Surrogate-model predictions

Task: estimate the ML-r²SCAN+rVV10 result for the trigonal CaI2(0001)/cubic ZnTe(111)A interface.
Answer: W_sep 0.16 J/m^2

Q: What does ML-r²SCAN+rVV10 give for the marcasite-type NiSb2(101)/tetragonal RbN3(001) interface (remark: this method failed a lab check: work of separation)?
A: The W_sep is 0.47 J/m^2.

Task: estimate the ML-r²SCAN+rVV10 result for the TiSi-terminated Ti5Si3(10−11)/Ni(001) interface (remark: this method has passed no lab check, and failed one on pairs that react).
Answer: W_sep 4.36 J/m^2

Task: estimate the ML-r²SCAN+rVV10 result for P-6m2 NbN(10-11) on I41/amd TiO2(101) (remark: this method failed a lab check: work of separation).
Answer: W_sep 2.45 J/m^2

Q: What does ML-r²SCAN+rVV10 give for the orthorhombic PtSi(101)/tetragonal Ir3Si(110) interface?
A: The W_sep is 4.26 J/m^2.

Task: estimate the ML-r²SCAN+rVV10 result for the cubic CaO(100)/trigonal Li2ZrF6(10-10) interface.
Answer: W_sep 0.75 J/m^2

Q: What does ML-r²SCAN+rVV10 give for the rhombohedral Sr3P2O8(01-12)/cubic Y2O3(110) interface?
A: The W_sep is 1.44 J/m^2.

Q: What does ML-r²SCAN+rVV10 give for the tetragonal InGaAs2(001) [zincblende (100)]/tetragonal AgLaOS(102) interface?
A: The W_sep is 0.92 J/m^2.

Q: What does ML-r²SCAN+rVV10 give for the rhombohedral Cs2O(0001)/trigonal CaZn2As2(0001) interface?
A: The W_sep is 0.38 J/m^2.

Task: estimate the ML-r²SCAN+rVV10 result for the 3C-Ag(111)/orthorhombic Ba2In2O5(100) interface (remark: this method failed a lab check: work of separation).
Answer: W_sep 1.11 J/m^2

Q: What does ML-r²SCAN+rVV10 give for the cubic Ir3Ge7(110)/CrSi2-type TaGe2(10-10) interface?
A: The W_sep is 2.71 J/m^2.

Task: estimate the ML-r²SCAN+rVV10 result for the PbWO4(101)/La(111) interface (remark: this method failed a lab check: a work of adhesion's change between two substrates).
Answer: W_sep 1.64 J/m^2